Surrogate-model predictions for real and hypothetical materials (not calculations).

ML-r2SCAN+rVV10 gives a ZnSnAs2 (100) [I-42d]/AlInN2 (010) [Pmc2_1] [wurtzite (10-10)] stack (remark: this method failed a lab check) an interfacial work of separation of 1.54 J/m^2.
ML-r2SCAN+U predicts that Mg2AlPtO6 in R3 has a G of 94 GPa.
ML-r2SCAN meta-GGA predicts that a neutral sulfur monovacancy (VS) in Np2H2SeS in P-3m1, trigonal (S-rich growth conditions) has a defect formation enthalpy ΔH_f of 4.62 eV.
ML-r2SCAN+rVV10 predicts that amorphous S0.42Ge0.22Sb0.21Te0.15 (remark: a learned potential made the glass) has a ΔE_form of -0.14 eV atom⁻¹.
ML-r2SCAN meta-GGA predicts that HfRh8 in I4/mmm, tetragonal has a formation energy per atom of -0.30 eV atom⁻¹.
ML-HSE06 hybrid DFT predicts that a barium substitutional on silver (BaAg) in Ag4CdP12 in Pbcn, orthorhombic (remark: further charges may be stable) has a (-1/0) thermodynamic transition level above the valence band edge of 1.32 eV.
ML-r2SCAN meta-GGA gives La3Rh3In2Ge in Amm2, orthorhombic a plasma energy of 3.02 eV.
ML-r2SCAN meta-GGA gives Ti2Si3 in Cmcm, orthorhombic an average linear thermal expansion coefficient at 300 K of 8.9 ×10⁻⁶ K⁻¹.
ML-r2SCAN meta-GGA predicts that Hf4MnIr2 in R-3m, rhombohedral has a formation energy per atom of -0.68 eV atom⁻¹.
ML-r2SCAN meta-GGA gives Y2ScIrGa3Ge2 in Amm2, orthorhombic a plasma energy of 2.77 eV.
ML-r2SCAN meta-GGA predicts that amorphous Se0.59Sb0.22Si0.13As0.06 (remark: a learned potential made the glass) has a static relative permittivity of 13.7.
ML-r2SCAN meta-GGA gives Au3Cd on an a-SiO2 substrate (remark: a learned potential made the glass; this method failed a lab check) a metal gate effective work function of 4.24 eV.